Crystal; Symmetry; Method; Plasma energy ħω_p [eV]
monoclinic ZnFe2Ni3SnPd2; Cm, #8; ML-DFT (r2SCAN); 4.9